Neural-network predictions for real and hypothetical materials (not calculations)

compound & space group & system & method & remark & result \\
\hline
orthorhombic Sr3YZn3Sn4 & Cmcm, #63 & - & ML-r²SCAN & - & estimated energy band gap 0.00 eV \\
triclinic Fr2Cs4Ca3Th3Se12 & P-1, #2 & calculated at 300 K & ML-r2SCAN+rVV10 & - & k_L (no isotope scattering) 0.83 W/(m·K) \\
KCuZrSe3 & Cmcm & - & ML-HSE & - & enthalpy of formation -1.31 eV/atom \\
tetragonal W3Al & P4/mmm, #123 & Al/W site exchange, charge: 0 & ML-r²SCAN & - & E_f (close antisite pair) 1.13 eV \\
orthorhombic CuMg30NbO32 & Pmmm, #47 & - & ML-r2SCAN+U & - & CBM effective mass 2.8 m_0 \\
monoclinic BaGa2As2 & P2_1/c, #14 & Ba vacancy migration, ion charge: 2, path: the easiest & ML-HSE06 on a learned potential's paths & - & migration barrier E_m 1.15 eV \\
tetragonal Mn2Ni9Sb & P4/mmm, #123 & - & ML-r²SCAN & - & Drude plasma energy ħΩ_p 4.20 eV \\
rhombohedral Sb3As & R-3m, #166 & - & ML-r2SCAN, quasi-harmonic to first order & - & direction-averaged linear expansion coefficient α_L(300 K) computed with the r2SCAN functional 14.3 ×10⁻⁶ K⁻¹ \\
Ca2La2O5/InAlAs2 & - & - & ML-r2SCAN with hybrid band edges & a learned potential made the glass; this method failed a lab check & ΔE_c (Ca2La2O5 relative to InAlAs2) 1.62 eV \\
BiRhO3 & Pnma & (121) surface & ML-r2SCAN+rVV10 & - & ionization potential 5.08 eV \\
InGaAs (In content 93.75%)–AlAsSb (Sb content 81.25%) heterointerface on AlAs(001) & - & - & ML-HSE06 + spin-orbit coupling & this method failed a lab check & conduction band discontinuity ΔE_c (positive if higher in AlAs0.1875Sb0.8125) 0.66 eV \\
Ba4Ir3NbSe12 & R-3m & at 300 K & ML-r²SCAN & - & k_L (no isotope scattering) 1.17 W/(m·K) \\
triclinic Be14GaGe3PN16 & P1, #1 & - & ML-r²SCAN & - & CBM effective mass 0.53 m_0 \\
a-Ta11.5Zr11.5Ti5.4Al3.5O68 & - & - & ML-r2SCAN with HSE06's shift & a learned potential made the glass; this method failed a lab check & estimated Tauc band gap 4.48 eV \\
Ba3OS2 & P-3m1 & interstitial Ba & ML-HSE & further charges may be stable & (0/+) CTL above the VBM 3.06 eV \\
Al0.0625Ga0.9375As/ZnS0.5625Se0.4375 on GaAs(001) & - & - & ML-HSE06 + spin-orbit coupling & this method failed a lab check & conduction band discontinuity ΔE_c (positive if higher in ZnS0.5625Se0.4375) 0.12 eV \\
Ba0.7La0.3O1.15/1L MoTe2 & - & - & ML-r2SCAN with hybrid band edges & a learned potential made the glass; this method failed a lab check & ΔE_c (Ba0.7La0.3O1.15 relative to MoTe2) 2.55 eV \\
(101)-oriented tetragonal NdCo2Al8 surface & P4_12_12, #92 & - & ML-r²SCAN & - & surface formation energy 1.54 J m-2 \\
MnNbAs & P4/nmm & neutral Nb vacancy, Nb-rich & ML-r²SCAN & - & formation energy E_f 1.08 eV \\
body-centered cubic platinum & - & Bi as a dilute alloying solute & ML-r²SCAN & - & enthalpy of solution from the pure element 0.38 eV \\
Y13In4Ni3Pd2 & R3m & neutral Y vacancy, Y-rich & ML-r²SCAN & - & formation energy E_f 1.37 eV \\
IrS6I3 & I-4 & - & ML-r2SCAN+rVV10 & - & enthalpy of formation 0.00 eV/atom \\
a-Sn22.5Zr9.7La1.3O66.4 & - & - & ML-r2SCAN with HSE06's shift & a learned potential made the glass; this method failed a lab check & estimated Tauc band gap 3.30 eV \\
cubic BeBi2O4 & Fd-3m, #227 & - & ML-r²SCAN & - & electronic part of the relative permittivity at the r²SCAN level 6.05 \\